Rough figures, taken from calculations and perturbed at random

The Si-Sc pair (Si<sub>Hf</sub>–Sc<sub>Hf</sub>) in m-HfO<sub>2</sub> was studied in approximate HSE06 (remark: the host may rearrange around Sc_Hf–Si_Hf(+1)), where its transition level above valence band (+1/0) equals 0.41 eV.